Estimates for ideal, clean interfaces

Calculations on P6/mmm SrPd5(0001) on Fm-3m Th(100) with estimated r2SCAN+rVV10 yield a W_sep of 4.39 J m-2.